Output of a DFT surrogate for real and hypothetical materials.

ML-PBEsol + spin-orbit coupling run on InGaCo2Ni8Ag (space group Cmcm, No. 63) finished: electrical resistivity at 300 K = 10 μΩ cm
ML-DFT (r2SCAN) run on Mg2GaTaO6 (space group P21/c, No. 14), (010)-oriented surface finished: IP = 7.0 eV
ML-DFT (r2SCAN) run on S-doped Pt at 500 K finished: free energy of grain boundary segregation = -1.2 eV
ML-DFT (PBEsol) run on CaAcSi2 (space group Amm2, No. 38), (124)-oriented surface finished: surface energy per unit area = 0.9 J/m²
an ML model of a dielectric-dependent hybrid + spin-orbit coupling run on interface of β-(AlxGa1−x)2O3 (x = 0.375) with β-AlxIn1−xGaO3 (x = 0.75), strained to β-Al1.25In0.5Ga0.25O3 (001) (remark: this method failed a lab check) finished: barrier height for holes going from β-Al0.75Ga1.25O3 to β-Al0.75In0.25GaO3 = 0.0 eV
ML-DFT (r2SCAN) run on Hf4Ru3Zn (space group R-3, No. 148) finished: formation energy per atom = -0.6 eV atom⁻¹
ML-r²SCAN+U run on IrV3O8 (space group C2) finished: estimated band gap = 0.4 eV
ML-r²SCAN+rVV10 run on K4Cu2Te2S (space group P-1, No. 2) (remark: without LO-TO splitting) finished: highest phonon wavenumber at q = 0 (without LO–TO splitting) = 326 cm-1
ML-DFT (r2SCAN) run on K2NiF4 (space group I4/mmm, No. 139), evaluated at temperature T = 300 K finished: lattice contribution to thermal conductivity in the isotopically pure limit = 3.1 W/m-K
ML-r²SCAN+rVV10 run on melt-quenched amorphous Ti19.2Zr9.6Al5.5O65.8 (remark: a learned potential made the glass) finished: elastic modulus = 133 GPa
ML-r²SCAN+rVV10 run on monolayer BiOBr on Ga(010) finished: work of adhesion W_adh for rigid separation = 0.2 J/m²
ML-DFT (r2SCAN) run on Cr4GaGeHf2 (space group P-6m2, No. 187) finished: plasma energy ħω_p = 1.9 eV
ML-r²SCAN with HSE06 band edges run on film of Zr3Si2 on gallium nitride (10-10) (remark: this method failed a lab check) finished: E_c − E_F at the interface = 0.8 eV
ML-DFT (r2SCAN) run on Ca2GaVO6 (space group P21/c, No. 14) (remark: without LO-TO splitting) finished: highest phonon wavenumber at q = 0 (without LO–TO splitting) = 795 cm-1
ML-hybrid DFT (HSE06) run on Pb3BiBr3 (space group Pm-3m, No. 221) finished: estimated band gap = 0.4 eV
ML-r²SCAN+rVV10 run on melt-quenched amorphous Si–La–O–N (33.7 at.% Si, 2.1 at.% La, 51.3 at.% O and 12.8 at.% N) (remark: a learned potential made the glass) finished: ρ = 2.7 g/cm^3